Machine-learning estimates, not calculations

compound & theory & work of interfacial separation [J/m^2] \\
\hline
Fm-3m YP (100) grown on P6_3/mmc Ru (10-11) & ML-predicted r²SCAN+rVV10 & 2.84 \\
Pm-3m VTc(110) on Fm-3m Au(111) & ML-predicted r²SCAN+rVV10 & 3.42 \\